We study Al2Ca6S15Sn3, whose ML-estimated electronic dielectric constant is 7.0.
Among its properties, Pb0.8Bi0.2Se has an ML-estimated electronic permittivity of 22.0.
Short answer: ML-estimated ion-clamped dielectric constant of O4Sc2Zn is 3.8.